# Approximate values from a learned model for materials that may not exist

We ran ML-r²SCAN on a neutral platinum vacancy (V(Pt)) in PdPtY (P-62m, hexagonal) (Pt-rich conditions) and found that its defect formation enthalpy ΔHf is 1.73 eV. When a neutral Al vacancy in Sc3AlOs2O8F4 (Fdd2) (Al-rich) is calculated with ML-r²SCAN, the defect formation enthalpy ΔHf is 7.82 eV. When a neutral magnesium vacancy (V(Mg)) in Ca3MgTe4 (R-3m, rhombohedral) (Mg-rich conditions) is calculated with ML-r2SCAN+rVV10, the defect formation enthalpy ΔHf is 3.89 eV. We ran ML-r²SCAN on a neutral zinc vacancy (V(Zn)) in ordered ZnTe0.75S0.25 (P-43m, cubic) (Zn-rich conditions) and found that its defect formation enthalpy ΔHf is 2.61 eV. When a neutral gallium vacancy (V(Ga)) in C2Ga6Ti13Zn (Amm2, orthorhombic) (Ga-rich conditions) is calculated with ML-r²SCAN, the defect formation enthalpy ΔHf is 3.22 eV. When a neutral zirconium vacancy (V(Zr)) in AlCZr3 (Pm-3m, cubic) (Zr-rich conditions) is calculated with ML-r²SCAN, the defect formation enthalpy ΔHf is 2.64 eV. We ran ML-r2SCAN+rVV10 on a neutral tellurium vacancy (V(Te)) in CuGeSbTe (R3m, rhombohedral) (Te-rich conditions) and found that its defect formation enthalpy ΔHf is 1.79 eV. We ran ML-r²SCAN on a neutral Te vacancy in AcTe3 (Cmcm) (Te-rich) and found that its defect formation enthalpy ΔHf is 0.71 eV. When a neutral N vacancy in Sc6Ga6WN14 (P-6c2) (N-rich) is calculated with ML-r2SCAN+D4, the defect formation enthalpy ΔHf is 1.13 eV. When a neutral O vacancy in CaIn2O6 (P-31m) (O-rich) is calculated with ML-r²SCAN, the defect formation enthalpy ΔHf is 0.47 eV. When a neutral calcium vacancy (V(Ca)) in Au4CaYZn2 (P4/mmm, tetragonal) (Ca-rich conditions) is calculated with ML-r²SCAN, the defect formation enthalpy ΔHf is 2.17 eV. We ran ML-r2SCAN+rVV10 on a neutral As vacancy in Sr4PtAs2 (I-42d) (As-rich) and found that its defect formation enthalpy ΔHf is 3.57 eV. When a neutral Se vacancy in Rb2KTaSe4 (I-42m) (Se-rich) is calculated with ML-r2SCAN+rVV10, the defect formation enthalpy ΔHf is 4.02 eV. We ran ML-r²SCAN on a neutral tantalum vacancy (V(Ta)) in AgTaTe3 (Cmcm, orthorhombic) (Ta-rich conditions) and found that its defect formation enthalpy ΔHf is 2.85 eV. When a neutral iron vacancy (V(Fe)) in Fe3O8Re (P6_3, hexagonal) (Fe-rich conditions) is calculated with ML-r²SCAN, the defect formation enthalpy ΔHf is 6.46 eV. We ran ML-r2SCAN+rVV10 on a neutral selenium vacancy (V(Se)) in BiSbSe3 (P2/m, monoclinic) (Se-rich conditions) and found that its defect formation enthalpy ΔHf is 1.66 eV. We ran ML-r²SCAN on a neutral Hf vacancy in Hf2NbAlZnNi15 (R-3) (Hf-rich) and found that its defect formation enthalpy ΔHf is 4.31 eV. When a neutral calcium vacancy (V(Ca)) in CaGe2Zn2 (I4/mmm, tetragonal) (Ca-rich conditions) is calculated with ML-r²SCAN, the defect formation enthalpy ΔHf is 2.06 eV. We ran ML-r2SCAN+rVV10 on a neutral strontium vacancy (V(Sr)) in Ca2SnSrTe4 (I4/mmm, tetragonal) (Sr-rich conditions) and found that its defect formation enthalpy ΔHf is 5.00 eV. When a neutral oxygen vacancy (V(O)) in MgN4O18ZnZr3 (Cmc2_1, orthorhombic) (O-rich conditions) is calculated with ML-r²SCAN, the defect formation enthalpy ΔHf is 1.40 eV. We ran ML-r²SCAN on a neutral carbon vacancy (V(C)) in C6Sc8Zr7 (R-3m, rhombohedral) (C-rich conditions) and found that its defect formation enthalpy ΔHf is 2.50 eV. When a neutral indium vacancy (V(In)) in InRu2Sc (Fm-3m, cubic) (In-rich conditions) is calculated with ML-r²SCAN, the defect formation enthalpy ΔHf is 3.07 eV. When a neutral oxygen vacancy (V(O)) in Bi7Mn4O24Ti4Tl (R3, rhombohedral) (O-rich conditions) is calculated with ML-r²SCAN, the defect formation enthalpy ΔHf is 2.37 eV. We ran ML-r²SCAN on a neutral sulfur vacancy (V(S)) in Mg4S8Y3 (C2/m, monoclinic) (S-rich conditions) and found that its defect formation enthalpy ΔHf is 4.71 eV.